Surrogate-model predictions for possibly hypothetical materials.

Compound & Symmetry & Case & Functional & Remark & E(+1/0) - E_VBM [eV] \\
\hline
SrAu2O4 & I41/a & Cl on O's site & ML-DFT-HSE06 & further charges may be stable & 2.48 \\
K2MnTe2 & Ibam & Te vacancy & ML-DFT-HSE06 & further charges may be stable & 1.29 \\